Estimated by a model fitted to DFT

Compound & Functional & Remark & Result \\
\hline
Co$_{2}$B (101) [I4/mcm] on top of TaN (10$\bar{1}$1) [P$\bar{6}$m2] & ML-predicted r2SCAN+rVV10 & - & work of separation per unit area 4.5 J/m^2 \\
Pmc21 AlInN2(110) [wurtzite (10-10)] on P4/nmm NdSF(001) & ML-predicted r2SCAN+rVV10 & - & work of separation per unit area 0.99 J/m^2 \\
TiO$_{2}$ (101) [I4$_{1}$/amd] on top of TlF (001) [Pbcm] & ML-predicted r2SCAN+rVV10 & - & work of separation per unit area 0.6 J/m^2 \\
TiAl (101)/MoB$_{2}$ (10$\bar{1}$4) & ML-predicted r2SCAN+rVV10 & this method has passed no lab check, and failed one on pairs that react & interface separation energy 3.83 J/m^2 \\